The following values are all machine-learning estimates of the named functional's results, rather than calculations or measurements. Some random noise has been added.

For one Cl atom in an interstitial position at the interface of amorphous B0.9Hf0.1O1.55 on Si(001) (remark: an idealized interface; a learned potential made the glass), the interface segregation energy (referenced to the dopant inside the semiconductor, negative if the best interface site attracts it) at the estimated r2SCAN level of theory is -4.0 eV.
Estimated pair binding energy (neutral charge states, negative if unbound) for a single Na atom replacing Si immediately neighbouring substitutional Al on the Si site in Si (estimated HSE06): 1.0 eV.
Within estimated r2SCAN, the dopant segregation energy for Mo3Ge (A15) on Si(001) with the Fe interstitial at the interface (remark: an idealized interface) comes to -2.6 eV.
The value we adopt for the estimated r2SCAN+rVV10 interfacial work of separation of a layer of Sb(0001) on a substrate of monazite-type LaPO4(010) with 12.4 S atoms per square nanometre sandwiched between them (remark: this method failed a lab check: a work of adhesion's change between two substrates) is about 0.3 J/m².
What does estimated HSE06 give for the binding energy (separated minus paired, all defects neutral) of the Cd-on-Ge substitution immediately neighbouring W on the Ge sublattice in SiGe, ordered as zinc blende (the real alloy is random)? 0.5 eV.
Question: For a monovacancy with one In and two S substituted in its first shell in Ge (Fd-3m), what is the total binding energy (energy released on assembling the neutral cluster from isolated neutral defects) in estimated HSE06? Answer: 5.4 eV.
The value we adopt for the estimated r2SCAN dopant segregation energy (positive if the dopant prefers the semiconductor interior to every interface site) of Ag at an interstitial site at the buried interface of HfGe-covered Ge(110) (remark: an idealized interface) is -1.5 eV.
For a system consisting of a film of Al(001) on B-ended aluminium diboride-type AlB2(0001) with F at 5.4 atoms per nm² at the interface (remark: not checked against measurements), the estimated r2SCAN interfacial work of separation is 1.7 J/m².
Q: What is the estimated HSE06 pair stabilization energy (energy saved by combining two neutral defects into a neutral complex) for Li at a site normally held by Si paired with the Ta-on-Si substitution at nearest-neighbour distance in Si? A: 3.5 eV.
In the case of Mo(110) in contact with C-ended W2C(110) (ζ-Fe2N structure) across an interface containing a sheet density of 1.0e15 N atoms per cm² (remark: this method has passed no lab check, and failed one on pairs that react), the separation energy per unit area (after relaxation, impurity kept on the side that minimizes the energy) from estimated r2SCAN+rVV10 is 2.7 J/m².
Note that the estimated r2SCAN solute segregation energy (energy with the dopant at its preferred interface site less that with it in the semiconductor) for Se substituting for Si at the buried interface of Ni2B-covered Si(111) (remark: an idealized interface) is about -1.3 eV.
What does estimated r2SCAN give for the segregation energy (best interface site versus semiconductor bulk, negative values favour pile-up) of the Au5Sn/SiGe(110) interface with Bi on a host lattice site (remark: an idealized interface)? about -1.4 eV.
Applied to a single Ru interstitial at the interface that Si(001) forms with LaGa2 (remark: an idealized interface), estimated r2SCAN gives the energy of segregation (dopant at the optimal interface site minus dopant in the semiconductor) as about -2.1 eV.
Using estimated HSE06, we find that the defect-pair binding energy (all species neutral, positive for attraction) for the Mg-on-Ge substitution in the first coordination shell of the Sr-on-Si substitution in SiGe, ordered as zinc blende (the real alloy is random) is 2.66 eV.
For the work of separation for Co(0001) deposited over a sheet density of 6.6e14 Cl atoms per cm² on zircon-type ScPO4(100) (remark: this method failed a lab check: a work of adhesion's change between two substrates), the estimated r2SCAN+rVV10 value is 0.5 J/m².
